# Approximate values from a learned model for materials that may not exist

ML-DFT (r2SCAN) gives ThHfGe2C12 (P3m1, No. 156) a bulk modulus of 28 GPa.
ML-DFT (r2SCAN) predicts that La2NbCN2 (P63/mmc) has a bulk modulus of 161 GPa.